These calculated values have been blurred a little, so none is exact.

According to approximate hybrid DFT (HSE06), the metastable (+3/+2) defect level below the bottom of the conduction band for V_Y-N_O in C-type yttrium oxide equals about 5.40 eV.
Within approximate hybrid DFT (HSE06), the binding energy Eb for neutral defects (positive if bound) for Ca_Al-Ca_Al in corundum (alumina) comes to about 0.89 eV.
The approximate hybrid DFT (HSE06) value of the binding energy Eb for Fermi energy at mid-gap (positive if bound) for Be on C's site next to Ge on C's site in C (Fd-3m) is 1.4 eV.
Next is interstitial vanadium diffusion in zinc-blende boron arsenide (+1 charge state, unpaired electrons: 2), where approximate hybrid DFT (HSE06) puts the energy barrier for three-dimensional migration at 2.12 eV.
Estimated work of interfacial separation for Pnma Pt2Ge3(100) on Pbcn W2C(101) (approximate r2SCAN+rVV10): about 4.11 J/m^2.
For reference, the approximate DFT (r2SCAN) two-dimensional migration barrier ΔEm in the (0 0 1) plane (upper limit) for interstitial molybdenum (Mo_i) diffusion in rutile germanium dioxide (+5 charge state, unpaired electrons: 1) (remark: r2SCAN's barrier changed by +0.49 eV from the smaller supercell to the larger, so it may not be converged in the cell's size) is 3.0 eV.
The table lists the approximate DFT (r2SCAN) energy barrier for three-dimensional migration for vacancy-assisted diffusion of substitutional titanium on tantalum sites in rock-salt tantalum carbide (remark: The lowest form has the vacancy as far from the guest as the definition allows, so they may repel, and be kept together only by the definition) as 4.53 eV.
The value we adopt for the approximate hybrid DFT (HSE06) binding energy Eb for neutral defects (positive if bound) of Zr_Al-Hf_Al in alpha-alumina (R-3c, No. 167) is about 1.43 eV.
What does approximate hybrid DFT (HSE06) give for the segregation energy from bulk In0.5Al0.5As of an interstitial fluorine atom at the interface of In0.5Al0.5As grown on (001)-oriented In0.5Ga0.5As (1.44×10¹⁴ atoms/cm²)? about -0.07 eV.
We consider lead occupying Ge or Si lattice sites at the interface of germanium on (001)-oriented silicon (1.69×10¹⁴ atoms/cm²), for which the approximate DFT (r2SCAN) segregation energy from bulk Si is -0.1 eV.
The value we adopt for the approximate DFT (r2SCAN) segregation energy from bulk GaAs of substitutional B on the Al or Ga site at the AlAs/GaAs(001) heterointerface (0.78×10¹⁴ atoms/cm²) is 0.01 eV.
[approximate DFT (r2SCAN)] The ΔE relative to the closest pair (lowest found, q = +2, d = 5.45 Å) for O on P's site next to S on P's site in zinc-blende GaP (F-43m) is 0.1 eV.
With exchange and correlation described by approximate hybrid DFT (HSE06), the segregation energy from bulk GaAs for substitutional Si on the Ga or In site at the In0.5Ga0.5P/GaAs(001) heterointerface (1.56×10¹⁴ atoms/cm²) is -0.15 eV.
According to approximate DFT (r2SCAN), the energy change on moving the impurity from the main interface site to a substitutional site in the second atomic layer of Ge for sulfur occupying Ge or Si lattice sites at the interface of germanium on (110)-oriented silicon (1.59×10¹⁴ atoms/cm²) equals about 0.1 eV.
Note that the approximate hybrid DFT (HSE06) (+6/+5) defect level below the bottom of the conduction band for N_O-F_O in baddeleyite (zirconia) (remark: F_O–N_O(+6) may not be converged; F_O–N_O(+5) may not be converged) is about 3.95 eV.
